# Surrogate-model predictions for known or invented materials (not first-principles results)

crystal	method	remark	n-type Schottky barrier height [eV]
fcc Cu(111)/trigonal La2O2Se(01-11)	ML-r2SCAN+rVV10 with HSE06 band edges	this method failed a lab check	1.31
tetragonal FePd(101)/β-Mg2V2O7(001)	ML-r2SCAN+rVV10 with HSE06 band edges	this method failed a lab check	0.56
Pmmn CuTe(001) on P63mc GaN(11-20)	ML-r2SCAN+rVV10 with HSE06 band edges	this method failed a lab check	1.78
cubic Mo3Ge(110)/rhombohedral NaHF2(01-12)	ML-r2SCAN+rVV10 with HSE06 band edges	this method failed a lab check	2.04
Fm-3m Pd(100) on Pmc21 AlGaN2(100) [wurtzite (11-20)]	ML-r2SCAN+rVV10 with HSE06 band edges	this method failed a lab check	2.38
bcc W(110)/orthorhombic AlGaN2(010) [wurtzite (10-10)]	ML-r2SCAN+rVV10 with HSE06 band edges	this method failed a lab check	1.80
orthorhombic NbB(001)/hexagonal InN(11-20)	ML-r2SCAN+rVV10 with HSE06 band edges	this method failed a lab check	-0.84
orthorhombic YGe(001)/orthorhombic Si2N2O(010)	ML-r2SCAN+rVV10 with HSE06 band edges	this method failed a lab check	3.67
orthorhombic Pd3Te2(110)/rhombohedral Ga2O3(0001)	ML-r2SCAN+rVV10 with HSE06 band edges	this method failed a lab check	1.91
rhombohedral NiS(11-20)/orthorhombic RbO(011)	ML-r2SCAN+rVV10 with HSE06 band edges	this method failed a lab check	2.68
tetragonal W2B(001)/rock-salt MgO(100)	ML-r2SCAN+rVV10 with HSE06 band edges	this method failed a lab check	2.71
cubic CoAl(110)/orthorhombic Bi2O2S(021)	ML-r2SCAN+rVV10 with HSE06 band edges	this method failed a lab check	-0.39
hexagonal V2AlC(10-10)/rhombohedral Al4C3(0001)	ML-r2SCAN+rVV10 with HSE06 band edges	this method failed a lab check	0.70
rhombohedral Bi(0001)/cubic TbNiSb(110)	ML-r2SCAN+rVV10 with HSE06 band edges	this method failed a lab check; 4f levels left out	0.20
Pm-3m MgPd(110) on P-3m1 La2O3(0001)	ML-r2SCAN+rVV10 with HSE06 band edges	this method failed a lab check	1.85
Pnma Pt2Ge3(100) on F-43m CdS(111)A	ML-r2SCAN+rVV10 with HSE06 band edges	this method failed a lab check	0.44